Machine-learning estimates (not first-principles results):

When RuNiCoSe2S2 [Fd-3m] is calculated with ML-r²SCAN (remark: without LO-TO splitting), the highest Γ-point phonon frequency is 364 cm⁻¹. We ran ML-r2SCAN+rVV10 with HSE06 band edges on Al on Si's site in CsSmSiS4 [P212121] (in the growth that favours it most) (remark: further charges may be stable) and found that its formation energy (E_F = E_g/2) is 0.0 eV. When CuPtC4N4 [Cmcm] is calculated with ML-r²SCAN, the α_V/3 at room temperature is 12 ppm/°C. When the (110) surface of K2Ag2In2Te5 [I-4] is calculated with ML-r2SCAN+rVV10, the ionization potential (IP) is 4.8 eV. We ran ML-r2SCAN+rVV10 on the (110) surface of Gd2Pt2Hg [P4/mbm] and found that its work function Φ is 3.9 eV. We ran ML-r²SCAN on glassy Zr73Ta7B20 (remark: a learned potential made the glass) and found that its energy of formation ΔE_f is -0.1 eV/atom. We ran ML-r2SCAN+rVV10 on P63/mmc Ti2InN(0001) on P-6m2 MoP(10-11) (remark: this method failed a lab check) and found that its interface separation energy is 4.7 J m-2. We ran ML-r2SCAN+rVV10 on ScNiSb(110) [F-43m] on a CaMg2N2(0001) [P-3m1] substrate (remark: this method failed a lab check) and found that its interface separation energy is 1.1 J m-2. We ran ML-r2SCAN, quasi-harmonic to first order on Li2MnHf2Se6 [C2/m] and found that its α_V/3 at room temperature (r2SCAN) is 20 ppm/°C. When Si0.61Al0.39O1.647N0.105 glass is calculated with ML-r²SCAN (remark: a learned potential made the glass), the ε(0) is 5.4. We ran ML-r2SCAN+rVV10 with HSE06 band edges on Ga2O3(100) [C2/m] covered by Cu2ZnSnSe4(100) [I-4] and found that its valence band offset ΔE_v (positive if lower in Ga2O3) is 2.1 eV. We ran ML-PBEsol on a (1 7 0)-oriented surface of V2La2Ge3 [Cmmm] and found that its γ_surf is 1.3 J m-2. We ran ML-PBEsol on the (010) surface of Cu4Se3Br [Pmn21] and found that its γ_surf is 0.3 J m-2. We ran ML-r²SCAN on La2Pd3FeSb4 [P-4m2] and found that its bare plasma frequency ω_pl is 2.5 eV. We ran ML-HSE06 on amorphous Si11Ge6As9Te45S29 (remark: a learned potential made the glass) and found that its estimated gap without tail states is 1.8 eV. When ZnRh3Y2 [R-3m] is calculated with ML-r²SCAN, the formation enthalpy is -0.8 eV/atom. We ran an ML model of a learned potential on amorphous Al38Se38La24 oxide and found that its ρ is 4.2 g/cm³. We ran ML-r2SCAN with HSE06 band edges on W on Ta's site in LuTaO4 [C2/c] (remark: further charges may be stable) and found that its trap level E_t − E_v (−/0) is 4.6 eV. We ran ML-HSE06 on Ca16PdSn15O48 [Fm-3m] and found that its formation enthalpy is -2.2 eV/atom. When a (2 1 0)-oriented surface of Au4Pt5Pd3 [Pmmm] is calculated with ML-r²SCAN, the work function Φ is 5.5 eV. We ran ML-r²SCAN on a (1 0 0)-oriented surface of Sc6MgK8GeS16 [P2/m] and found that its ionization potential (IP) is 4.1 eV. We ran ML-r²SCAN on a-ZrO2 with an Au3Ni overlayer, with 4.5 O/nm² at the interface (remark: a learned potential made the glass) and found that its work of separation W_sep without relaxation is 2.5 J m-2. We ran ML-r2SCAN+rVV10 on Te2IH [P-1] and found that its m_h is 0.7 mₑ. When Re(0001) on ZnO(11−20) (wurtzite type) is calculated with ML-r2SCAN+rVV10 with HSE06 band edges, the Schottky barrier Φ_n is 0.0 eV.